Machine-learning estimates, not calculations

corundum Al2O3 (space group R-3c, No. 167), diffusion of interstitial tin, 2+ charge state
functional: ML-estimated DFT-r2SCAN
migration barrier: 2.51 eV